Surrogate-model predictions

We ran surrogate r2SCAN+rVV10 on P63/mmc Sr(10-10) on Fm-3m LiI(100) (remark: this method failed a lab check: work of separation) and found that its work of separation is 0.4 J/m².
We ran surrogate r2SCAN+rVV10 on Fm-3m Al(100) on I4/mcm TiSb2(112) and found that its work of separation is 1.6 J/m².
We ran surrogate r2SCAN+rVV10 on TaIr3 (111)/FeF2 (101) (remark: this method failed a lab check: work of separation) and found that its work of separation is 1.8 J/m².
When CuAl2 (110)/ZrS2 (0001) is calculated with surrogate r2SCAN+rVV10 (remark: this method failed a lab check: work of separation), the work of separation is 0.7 J/m².
When InNbO4 (110)/InGaAs2 (100) [zincblende (110)] is calculated with surrogate r2SCAN+rVV10, the work of separation is 0.7 J/m².
When Cmcm ZrSi2(010) on Fm-3m Ir(100) is calculated with surrogate r2SCAN+rVV10, the work of separation is 5.7 J/m².
When Au(001) on ZrSi2(001) (C49 structure) is calculated with surrogate r2SCAN+rVV10 (remark: this method has passed no lab check, and failed one on pairs that react), the work of separation is 2.7 J/m².
When RuO2 (110)/Y4C5 (110) is calculated with surrogate r2SCAN+rVV10, the work of separation is 3.2 J/m².
When TiAl (001)/Rb2SnCl6 (100) is calculated with surrogate r2SCAN+rVV10 (remark: this method failed a lab check: work of separation), the work of separation is 0.6 J/m².
We ran surrogate r2SCAN+rVV10 on Cr3C2 (001)/Zr (10-10) and found that its work of separation is 4.3 J/m².
When hexagonal MoS2 (0001)/KI (110) is calculated with surrogate r2SCAN+rVV10, the work of separation is 0.2 J/m².
We ran surrogate r2SCAN+rVV10 on a Sc (0001) coating on LiCl (001) (remark: this method failed a lab check: a work of adhesion's change between two substrates) and found that its work of separation is 0.6 J/m².
When R-3m RbSmO2(10-14) on I41/a BaWO4(112) is calculated with surrogate r2SCAN+rVV10, the work of separation is 0.8 J/m².
When I41/amd WB(001) on P-3m1 BaMg2Sb2(10-11) is calculated with surrogate r2SCAN+rVV10 (remark: this method failed a lab check: work of separation), the work of separation is 1.1 J/m².
We ran surrogate r2SCAN+rVV10 on Ti2GaC (0001)/CoSi (111) and found that its work of separation is 5 J/m².
When Ta5B6 (010)/RuSb2 (101) is calculated with surrogate r2SCAN+rVV10 (remark: this method failed a lab check: work of separation), the work of separation is 2.8 J/m².